| formula | symmetry | theory | predicted electronic band gap [eV] |
|---|---|---|---|
| BaLi4CaSi2Se8 | P-1, #2 | ML-HSE06 | 3.28 |
| C20H18ZnN2O10 | P-1 | ML-HSE06 | 3.49 |
| Ca4ZrTeS4 | R3m | ML-HSE06 | 0.47 |
| MgZrNi2Bi2 | I-42d, #122 | ML-HSE06 | 0.32 |
| CaBeGa2B2O8 | P-1, #2 | ML-HSE06 | 6.05 |
| Ca15HgP6O7 | Pmmn, #59 | ML-HSE06+D3 | 1.64 |
| Li2HPO4 | Pmn21 | ML-HSE06 | 7.92 |
| Rb4GeO4 | P2_1/c, #14 | ML-HSE06 | 4.26 |
| ZnBi2O4 | Pccn, #56 | ML-HSE06 | 3.22 |
| Y2SiSe | C2/c | ML-HSE06 | 0.00 |
| Cs6InSnBr9 | I4/mmm, #139 | ML-HSE06 | 2.44 |
| Li2RuO3 | C2/m | ML-HSE06 | 1.72 |